rhombohedral CdF12Hg2PtSe2 (No. 160)
functional: ML-r2SCAN+U
remark: without LO-TO splitting
highest zone-center phonon frequency: 604 cm-1

trigonal Ca4K15Mg6S30U5 (No. 149)
functional: ML-r2SCAN
remark: without LO-TO splitting
highest zone-center phonon frequency: 372 cm-1

trigonal F4Ge3O2 (No. 147)
functional: ML-r2SCAN+U
remark: without LO-TO splitting
highest zone-center phonon frequency: 750 cm-1

NaSi2N3 (Cmc21)
functional: ML-r2SCAN
remark: without LO-TO splitting
highest zone-center phonon frequency: 1098 cm-1

Al2Ga2PO6 (P4/mmm)
functional: ML-r2SCAN
remark: without LO-TO splitting
highest zone-center phonon frequency: 919 cm-1

RbBiTe2 (P63/mmc)
functional: ML-r2SCAN+rVV10
remark: without LO-TO splitting
highest zone-center phonon frequency: 139 cm-1

Rh2MnAl (Fm-3m)
functional: ML-r2SCAN
remark: without LO-TO splitting
highest zone-center phonon frequency: 299 cm-1

TlNb2O5 (Cmcm)
functional: ML-r2SCAN
remark: without LO-TO splitting
highest zone-center phonon frequency: 789 cm-1

Ca2O3 (R-3m)
functional: ML-r2SCAN
remark: without LO-TO splitting
highest zone-center phonon frequency: 798 cm-1

rhombohedral CuNSZr (No. 166)
functional: ML-r2SCAN
remark: without LO-TO splitting
highest zone-center phonon frequency: 595 cm-1

tetragonal B2Cr2Fe (No. 127)
functional: ML-r2SCAN
remark: without LO-TO splitting
highest zone-center phonon frequency: 764 cm-1

monoclinic Ca6Y (No. 11)
functional: ML-r2SCAN
remark: without LO-TO splitting
highest zone-center phonon frequency: 186 cm-1

Pb2Hg4O(ClO3)6 (Fd-3m)
functional: ML-r2SCAN
remark: without LO-TO splitting
highest zone-center phonon frequency: 1020 cm-1

CoTiSe2 (Pmm2)
functional: ML-r2SCAN+rVV10
remark: without LO-TO splitting
highest zone-center phonon frequency: 318 cm-1

monoclinic Sn(CO3)2 (stannic carbonate) (No. 14)
functional: ML-r2SCAN
remark: without LO-TO splitting
highest zone-center phonon frequency: 1612 cm-1

rhombohedral H13C8N3O4 (No. 160)
functional: ML-r2SCAN
remark: without LO-TO splitting
highest zone-center phonon frequency: 3326 cm-1